Estimates, from a fitted model

# ML-estimated formation energy [eV/atom]; ML-estimated Debye temperature [K]; ML-estimated total thermal conductivity [W/m·K]; ML-estimated highest phonon frequency ω_max [cm⁻¹]
TiNi0.97Cu0.03 -0.33 319 18 257
TbInFe2Ir12O29 -1.2 377 7.1 760
tetragonal Zn2O (P4/nmm) -1.0 292 14 470
LiSrN -0.60 372 3.4 611
NaCu3S2 -0.55 269 0.9 308
InTeF -1.4 174 1.8 301
EuAl2Cd3Se7 -1.1 194 1.0 353
LaRh -0.71 181 33 142
K20GaC6AsO -0.16 199 1.0 754
Rb3WN3 -0.52 190 1.5 962
Tl2Se3 (C2/c) -0.23 125 0.56 222
SiSnO4 -2.5 571 20 1037
cubic MgS2 (Pa-3) -1.2 453 4.8 486
PdRu 0.07 406 80 219
Zr2B3 -1.0 776 70 741
InCl3 (indium trichloride) -1.4 166 1.7 309
HgH 0.18 113 10 1036
LaAgF4 -3.3 280 1.3 413
Ba3O7 -2.1 323 1.9 911
Tl3Sn4SI15 -0.50 103 0.33 220
Li2S5 -0.64 288 2.4 535
Bi3CF10 -2.1 206 0.63 1040
Dy2Sb5F21 -2.9 239 0.76 594
OV4 -0.8 464 21 525
Ge13Cd126 0.00 162 32 144
RhSeCl -0.67 221 7.2 322
Zr2P2O -2.0 404 5.1 508
KCsF2 -2.9 230 1.2 193
Ta2Ca3Se8 -1.4 212 0.9 270
Te5Pb3 -0.25 150 1.8 136
Li2HfBr6 -1.7 162 0.9 286
La3CoAlSe7 -1.7 228 1.0 332